the In0.1875Al0.1875Ga0.625As/CdSe heterojunction, coherently strained to (110)-oriented InP was studied in ML-HSE06 with spin–orbit coupling (remark: this method failed a lab check), where its VBM of the first layer relative to the second layer equals 0.7 eV.